Wherever a method is named below, the value is a machine-learned estimate of what it would give, not a calculation or measurement. Some random noise has been added.

In this work, the pair binding energy (neutral charge states, negative if unbound) for the first-neighbour pair formed by a single W adatom and a single Mo adatom in 1L-MoSe2 at the ML-estimated HSE level is 1.7 eV.
The binding energy Eb (neutral pair from neutral constituents, positive = bound) obtained with ML-estimated HSE for a bismuth-for-tellurium substitution adjacent to a hydrogen-for-tellurium substitution (Bi_Te–H_Te) in cubic cadmium telluride is 0.6 eV.
The entry for the Cd-Ru pair (CdY–RuY) in cubic Y2O3 (Ia-3) records the ML-estimated HSE binding energy E_b (neutral pair from neutral constituents, positive if bound) as 0.94 eV.
Density functional theory with ML-estimated HSE puts the pair binding energy for an added vanadium atom on top of the layer adjacent to one Zr atom adsorbed on the sheet in 1L-MoS2 (remark: all defects neutral) at 2.59 eV.
In ML-estimated HSE, the E_bind (energy released on pairing) for neutral pair from neutral constituents associated with the Re-Cr pair (Re_{Zr}–Cr_{i}) in monoclinic ZrO2 is 5.39 eV.
Entry for the V_In-N_As complex in CuAu-type In₀.₅Ga₀.₅As (an ordered alloy): ML-estimated HSE binding energy (positive if they attract) (between neutral defects) = 0.1 eV.
For the pairing energy (positive means attraction) for neutral defects of a complex of a Pd interstitial defect and a Pt interstitial defect in zinc-blende gallium(III) antimonide (F4̄3m, No. 216), ML-estimated HSE yields about 1.0 eV.
ML-estimated HSE binding energy (positive if they attract) (between neutral defects) for a defect pair of Ga-site Bi and vanadium in an interstitial position in wurtzite gallium mononitride: 1.1 eV.
Applied to Mo_{Ga}–Na_{i} in CuAu-I ordered In0.5Ga0.5As (P-4m2, atomically ordered alloy), ML-estimated HSE gives the E_bind (positive means attraction) for neutral pair from neutral constituents as 0.7 eV.
Evaluating the binding energy (positive if they attract) (between neutral defects) for a La_Zn-Cl_i pair in wurtzite zinc oxide with ML-estimated HSE gives about 2.5 eV.
For the Br_{O}–S_{i} center in α-quartz GeO2, the binding energy (positive if they attract) (between neutral defects) expected from ML-estimated HSE is about 2.89 eV.
We report the ML-estimated HSE Eb (neutral defects, energy cost of separating the pair) for Bi on O's site next to interstitial vanadium in α-Al2O3 (R-3c) as about 4.2 eV.
